Predictions of a model fitted to DFT for possibly hypothetical materials

According to ML-r2SCAN, Fe4P6N12S in I-43m has a bulk modulus B0 of 173 GPa. According to ML-r2SCAN, CaBi2MnO6 in C2/c has a bulk modulus B0 of 89 GPa. According to ML-r2SCAN, ScNb2AlPt2O12 in Pbcm has a bulk modulus B0 of 227 GPa. At the ML-r2SCAN level, Sr4Cu3 in Imm2 shows a bulk modulus B0 of 23.3 GPa. At the ML-r2SCAN+rVV10 level, K4Mn3ZrO2F10 in P4/mmm shows a bulk modulus B0 of 81 GPa. At the ML-r2SCAN+U level, TlAlF4 in C2/c shows a bulk modulus B0 of 55 GPa. According to ML-r2SCAN, Ca2Mn3AlGa3Ir3 in P4/mbm has a bulk modulus B0 of 106 GPa. At the ML-r2SCAN+rVV10 level, As8O in C2/m shows a bulk modulus B0 of 27.6 GPa. According to ML-r2SCAN, K2Li4CaCeAs4 in P-3m1 has a bulk modulus B0 of 35.2 GPa. At the ML-r2SCAN level, Mg29Ca8Yb2O40 in Pmm2 shows a bulk modulus B0 of 152 GPa. At the ML-r2SCAN+rVV10 level, C4H7AgN2O3 in C2221 shows a bulk modulus B0 of 28.7 GPa. At the ML-r2SCAN+U level, Ca2MnHfO6 in P21/c shows a bulk modulus B0 of 184 GPa.